Within ML-r2SCAN with HSE06 band edges, a B vacancy defect in rhombohedral Ba2Cd(BO3)2 (space group R-3m) (under the most favorable growth conditions for the defect) (remark: further charges may be stable) is found to have a midgap formation energy of 2.47 eV. A Bi vacancy defect in orthorhombic BiAuSc2O6 (space group Cmmm) (under the most favorable growth conditions for the defect) was studied in ML-r2SCAN with HSE06 band edges (remark: further charges may be stable), where its midgap formation energy equals 1.51 eV.